Neural-network predictions for possibly hypothetical materials (not first-principles results).

Within ML-r²SCAN with HSE06's shift, amorphous silicon zirconium oxynitride (Si$_{0.52}$Zr$_{0.48}$O$_{1.66}$N$_{0.226}$) (remark: a learned potential made the glass; this method failed a lab check) is found to have a predicted band gap energy by the Tauc method of 4.52 eV.
Within ML-r²SCAN+rVV10 with HSE06 band edges, a cubic BeS(111)B/cubic Ge(100) stack is found to have a hole barrier from BeS into Ge of -2.43 eV.
a Ca$_3$B$_7$C$_{13}$(0 0 1) slab [Pmm2] was studied in ML-r2SCAN, where its γ$_{surf}$ equals 0.74 J m-2.
Within ML-r²SCAN+rVV10, an orthorhombic BaPdS$_2$(010)/orthorhombic Ca$_3$SiO(110) stack (remark: this method failed a lab check) is found to have a work of separation W$_{sep}$ of 1.19 J m-2.
a-Se$_{0.55}$In$_{0.16}$Ge$_{0.15}$Sb$_{0.14}$ was studied in ML-r2SCAN (remark: a learned potential made the glass), where its static dielectric constant equals 23.9.
Within ML-r²SCAN+rVV10, amorphous silicon boron oxynitride (Si$_{0.71}$B$_{0.29}$O$_{0.063}$N$_{1.195}$) (remark: a learned potential made the glass) is found to have a mass per unit volume of 2.88 g/cc.
Within ML-r²SCAN with HSE06's shift, a-Te$_{0.6}$S$_{0.25}$Hf$_{0.15}$ (remark: a learned potential made the glass; this method failed a lab check) is found to have a predicted band gap energy by the Tauc method of 0.83 eV.
A nitrogen-on-oxygen substitution in ZnSnO$_3$ (zinc metastannate) [R-3] was studied in ML-r²SCAN with HSE06 band edges (remark: further charges may be stable), where its acceptor ionization energy (-/0) equals 2.29 eV.
Within ML-r²SCAN+rVV10 with HSE06 band edges, the Sb(01-12)/monolayer h-BN junction (remark: this method failed a lab check) is found to have a φ$_{Bn}$ of 3.00 eV.
RuTaO$_4$ [Cmmm] was studied in ML-r²SCAN, quasi-harmonic to first order, where its direction-averaged linear expansion coefficient α$_L$(300 K) computed with the r2SCAN functional equals 3.1 ppm/K.
Within ML-r²SCAN+rVV10, a-Zn$_{0.74}$Te$_{0.26}$O$_{1.26}$ (remark: a learned potential made the glass) is found to have a mass per unit volume of 5.60 g/cc.
Within ML-r2SCAN, the Se_Fe + Fe_Se antisite pair in ordered FeSe$_{0.5}$S$_{1.5}$ [Pm] (charge: 0) is found to have an energy cost of swapping two nearby atoms of 4.42 eV.
Within ML-r2SCAN, Li$_6$TiTlBiO$_8$ [P-1] (at 300 K) is found to have a lattice thermal conductivity without isotope scattering of 2.36 W/mK.
Within ML-r²SCAN+rVV10, Ag(001)/Li$_3$PO$_4$(110) (lithiophosphate type) (remark: this method failed a lab check) is found to have a work of separation W$_{sep}$ of 0.44 J m-2.
Within ML-PBEsol+SOC, Cs2Cu3 [Immm] is found to have an intrinsic resistivity at 300 K of 27.8 μΩ cm.
a monoclinic CuAl(001)/cubic BaTe(100) stack was studied in ML-r²SCAN+rVV10 (remark: this method failed a lab check), where its work of separation W$_{sep}$ equals 0.98 J m-2.
Within ML-r²SCAN+rVV10 with HSE06 band edges, a tetragonal NiF$_2$(101)/chalcopyrite AgAlTe$_2$(110) stack is found to have a hole barrier from NiF$_2$ into AgAlTe$_2$ of -3.09 eV.
Within ML-r²SCAN+rVV10, MnO(SeO3)F [P21] is found to have a B$_0$ of 46.0 GPa.
Within ML-r2SCAN, RbFeNbSe$_3$ [P2$_1$/m] is found to have an effective mass of holes of 1.75 mₑ.
Within ML-r²SCAN+rVV10, AgMg(110)/VN(110) (rock salt type) (remark: this method failed a lab check) is found to have a work of separation W$_{sep}$ of 2.32 J m-2.
a-Te$_{0.62}$Ge$_{0.29}$Sb$_{0.05}$Si$_{0.04}$ was studied in ML-r²SCAN+rVV10 (remark: a learned potential made the glass), where its mass per unit volume equals 5.36 g/cc.
Within ML-r²SCAN+rVV10, C$_8$H$_5$FO$_4$ [P2$_1$/m] is found to have an effective mass of holes of 5.9 mₑ.
Within ML-r2SCAN, a MgMo$_2$Cu$_2$(2 0 1) slab [P4/mbm] is found to have an E$_{vac}$ − E$_F$ of 4.32 eV.
the RuZn$_3$/H-terminated diamond(110) interface was studied in ML-r2SCAN, where its interface energy equals 0.17 J m-2.